# Predictions of a model fitted to DFT for real and hypothetical materials (not calculations)

Crystal; Symmetry; Case; Theory; Work function [eV]
CrZrSb; F-43m; (100) slab; ML-r2SCAN; 3.5